Estimated by a model fitted to DFT

With ML-r2SCAN, we obtain for the Ta interstitial, q = +3 in bulk 2H-MoS2 an energy barrier for diffusion (excluding formation) of 1.48 eV.

Calculations on the C_Si-Li_Si pair in α-quartz SiO2 with ML-estimated HSE06 yield a binding energy when E_F lies at mid-gap of 1.11 eV.

With ML-r2SCAN, we obtain for Ag on interstitial sites with charge +1 in C (diamond-cubic) an energy barrier for diffusion (excluding formation) of 2.73 eV.

Calculations on Ga on the B sublattice in the first coordination shell of substitutional Ge on the B site in zinc-blende BN with ML-estimated HSE06 yield a binding energy (positive if they attract) (Ga_B(0) + Ge_B(+1) → Ga_B–Ge_B(+1)) of -0.2 eV.

Calculations on Sb substituting for Ge adjacent to Br occupying one O site in argutite (GeO2) with ML-predicted HSE06 yield a binding energy of the complex formed via Br_O(+1) + Sb_Ge(+1) → Br_O–Sb_Ge(+2) of -0.66 eV.

Calculations on the Sc_Hf-F_i complex in HfO2 [Pca21] with estimated HSE06 (remark: shallow levels aren't counted) yield a ε(+1/0) − E_V of 0.57 eV.

Calculations on the nearest-neighbour configuration of interstitial Cl and one Hf atom in place of a host Ga atom in α-GaN with ML-HSE06 (remark: shallow levels aren't counted) yield a location of ε(+1/0) above the valence band edge of 2.05 eV.

Calculations on an Ag atom occupying a Ga site paired with a Be_Ga substitution in beta-Ga2O3 with ML-HSE06 (remark: shallow levels aren't counted) yield a -1/-2 ionization level above the VBM of 2.01 eV.

With ML-predicted HSE06, we obtain for Be_Zn–V_Zn pair carrying total charge -2 in ZnSe (zinc-blende) a migration barrier of 1.5 eV.

With estimated HSE06, we obtain for the Si_Ti-H_i pair in rutile TiO2 [P42/mnm] a complex binding energy for total charge 0 of 0.16 eV.

Calculations on the +4 state of interstitial W atoms in ZrO2 (monoclinic) with ML-predicted r2SCAN yield a migration barrier of 2.39 eV.

With ML-HSE06, we obtain for the Mn_Ti substitutional defect in the first coordination shell of the Si-on-Ti substitution in tetragonal SrTiO3 [I4/mcm] a binding energy (positive if they attract) (Mn_Ti(-2) + Si_Ti(0) → Mn_Ti–Si_Ti(-2)) of -0.04 eV.

With ML-HSE06, we obtain for Al on Zn's site next to Ca on Zn's site in zincite (ZnO) a complex binding energy with E_F at the valence band's top of 0.07 eV.

With surrogate r2SCAN, we obtain for S on Ir moving with a neighbouring V_Ir in Ir [Fm-3m] (fcc) a kinetic barrier to long-range diffusion of 1.7 eV.

Calculations on a nearest-neighbor pair of a zinc atom occupying a gallium site and a selenium atom occupying an oxygen site in InGaZnO4 [P2/m] (an ordered alloy) with ML-estimated HSE06 (remark: shallow levels aren't counted) yield a ε(+3/+1) − E_V of 0.89 eV.

With ML-predicted HSE06, we obtain for the V_Al defect immediately neighbouring Br at a site normally held by O in α-Al2O3 (remark: shallow levels aren't counted) a transition level above valence band (+1/0) of 1.28 eV.